Output of a DFT surrogate:

| Formula | Symmetry | Case | Theory | Remark | Result |
|---|---|---|---|---|---|
| Pt₄Au₃Al | P4/mmm, tetragonal | - | ML-DFT-r2SCAN | - | B0 205 GPa |
| barium tetrafluoroborate (Ba(BF₄)₂) | C2/m, monoclinic | Pr_Ba | ML-DFT-HSE06 | further charges may be stable; 4f levels left out | acceptor level (-1/0) above Ev 9.07 eV |